Surrogate-model predictions

surrogate r2SCAN+rVV10 run on trigonal ThCu2P2(0001) covered by hexagonal WN(10-10) (remark: this method failed a lab check: work of separation) finished: W_sep = 1 J/m^2
surrogate r2SCAN+rVV10 run on P-3m1 MgI2(0001) on I4/mcm KN3(100) finished: W_sep = 0.2 J/m^2
surrogate r2SCAN+rVV10 run on Pm-3m ErMg(100) on R-3m PtTe(0001) finished: W_sep = 2.7 J/m^2
surrogate r2SCAN+rVV10 run on cubic ScAs(100) covered by tetragonal YSi2(001) finished: W_sep = 1.2 J/m^2
surrogate r2SCAN+rVV10 run on fluorite CaF2(111) covered by orthorhombic InI(111) finished: W_sep = 0.3 J/m^2
surrogate r2SCAN+rVV10 run on rhombohedral Bi4Te3(10-14) covered by hexagonal Ni3N(0001) (remark: this method failed a lab check: work of separation) finished: W_sep = 2.4 J/m^2
surrogate r2SCAN+rVV10 run on tetragonal MgF2(100) covered by tetragonal Nb4N5(001) (remark: this method failed a lab check: work of separation) finished: W_sep = 1 J/m^2
surrogate r2SCAN+rVV10 run on cubic Cu3TaS4(110) covered by antifluorite Rh2P(110) (remark: this method failed a lab check: work of separation) finished: W_sep = 1.3 J/m^2
surrogate r2SCAN+rVV10 run on P4/mmm NbIr(101) on Pmmn TaNi3(100) finished: W_sep = 4.6 J/m^2
surrogate r2SCAN+rVV10 run on interface between Al3Sc(111) and HfGeO4(112) (remark: this method failed a lab check: a work of adhesion's change between two substrates) finished: W_sep = 2.2 J/m^2
surrogate r2SCAN+rVV10 run on cubic ThN(100) covered by cubic LaSn3(100) finished: W_sep = 1.7 J/m^2
surrogate r2SCAN+rVV10 run on orthorhombic Na3AgO2(110) covered by cubic LaS(100) (remark: this method failed a lab check: work of separation) finished: W_sep = 1.3 J/m^2
surrogate r2SCAN+rVV10 run on orthorhombic CaTiO3(010) covered by C15 YRh2(100) (remark: this method failed a lab check: work of separation) finished: W_sep = 2.2 J/m^2
surrogate r2SCAN+rVV10 run on hexagonal Nb3Te4(10-10) covered by cubic HfC(100) finished: W_sep = 1.4 J/m^2
surrogate r2SCAN+rVV10 run on monoclinic NbAs2(20-1) covered by rhombohedral Pt2Te3(0001) finished: W_sep = 0.7 J/m^2
surrogate r2SCAN+rVV10 run on orthorhombic SrRuO3(010) covered by cubic Sc3InN(100) finished: W_sep = 4.5 J/m^2
surrogate r2SCAN+rVV10 run on β-W(111) covered by trigonal Ag2F(01-11) finished: W_sep = 3.3 J/m^2
surrogate r2SCAN+rVV10 run on I41md NbP(001) on Fd-3m C(100) (remark: this method failed a lab check: work of separation) finished: W_sep = 6 J/m^2
surrogate r2SCAN+rVV10 run on cubic Mg2Sn(111) covered by pyrite-type PdAs2(111) (remark: this method failed a lab check: work of separation) finished: W_sep = 1.6 J/m^2
surrogate r2SCAN+rVV10 run on fcc Co(110) covered by hexagonal Sc5Ge3(10-10) finished: W_sep = 3.6 J/m^2
surrogate r2SCAN+rVV10 run on cubic AlP(111)A covered by rhombohedral NaHoS2(0001) finished: W_sep = 0.8 J/m^2
surrogate r2SCAN+rVV10 run on cubic Ag2O(100) covered by rhombohedral LiPb(11-20) (remark: this method failed a lab check: work of separation) finished: W_sep = 2 J/m^2
surrogate r2SCAN+rVV10 run on Pm-3m CoGa(111) on P63/mmc Pt2Si3(0001) finished: W_sep = 4.6 J/m^2
surrogate r2SCAN+rVV10 run on Fm-3m Cu(100) on Pm-3m TmIn3(100) finished: W_sep = 2.5 J/m^2
surrogate r2SCAN+rVV10 run on orthorhombic Ta5B6(111) covered by hexagonal Mg(0001) finished: W_sep = 2.5 J/m^2
surrogate r2SCAN+rVV10 run on orthorhombic GeF2(100) covered by AlB2-type YSi2(10-11) (remark: this method failed a lab check: work of separation) finished: W_sep = 0.5 J/m^2
surrogate r2SCAN+rVV10 run on Pm-3n V3Sb(111) on I41md TaAs(001) finished: W_sep = 4.8 J/m^2
surrogate r2SCAN+rVV10 run on tetragonal Ti2N(110) covered by orthorhombic FeB(001) finished: W_sep = 4.2 J/m^2
surrogate r2SCAN+rVV10 run on Pm-3n Nb3Ge(110) on Im-3m Nb(100) finished: W_sep = 4.5 J/m^2
surrogate r2SCAN+rVV10 run on cubic CdS(100) covered by cubic Ge(110) finished: W_sep = 1.4 J/m^2
surrogate r2SCAN+rVV10 run on I41/amd ZrSiO4(100) on Pa-3 ZnSe2(100) finished: W_sep = 0.5 J/m^2
surrogate r2SCAN+rVV10 run on Im-3m Ta(110) on P4132 Ta3Al2C(110) finished: W_sep = 4.1 J/m^2